The numbers that follow are not calculations or measurements: all are machine-learned estimates of what the specified method would give. Some random noise has been added.

The ML-estimated HSE06 pair stabilization energy (energy saved by combining two neutral defects into a neutral complex) for SiGe, ordered as zinc blende (the real alloy is random) containing Zr occupying one Si site and a single Mg atom replacing Ge as nearest neighbours is 2.2 eV.
For the defect in Si (Fd-3m) made by adding the Zr_i defect to a vacancy decorated with two Mg on adjacent substitutional sites (remark: all defects neutral), the ML-estimated HSE06 interstitial-to-cluster binding energy is 1.9 eV.
Applied to a substitutional Pt atom and one Sr atom in place of a host Ge atom side by side in germanium (remark: all defects neutral), ML-estimated HSE06 gives the pair binding energy as 1.5 eV.
Density functional theory with ML-estimated HSE06 puts the pair binding energy (neutral charge states, negative if unbound) for the first-neighbour pair formed by the Fe_Ge substitutional defect and Fe occupying one Ge site in germanium at 1.1 eV.
Density functional theory with ML-estimated HSE06 puts the association energy (energy released on pairing, with all species neutral) for interstitial Mn and La on the Ge sublattice side by side in SiGe, ordered as zinc blende (the real alloy is random) at 2.1 eV.
Q: What is the ML-estimated HSE06 trap binding energy (last interstitial only, all species neutral, positive if trapped) for a single SV defect in Si (Fd-3m) after capturing an interstitial B atom? A: 5.85 eV.
The ML-estimated HSE06 value of the pair binding energy (neutral charge states, negative if unbound) for the Ge monovacancy and N occupying one Si site on neighbouring sites in SiGe is 1.6 eV.
Applied to an extra W atom between lattice sites immediately neighbouring one Ag atom in place of a host Si atom in SiGe, ordered as zinc blende (the real alloy is random), ML-estimated HSE06 gives the neutral complex binding energy as 1.46 eV.
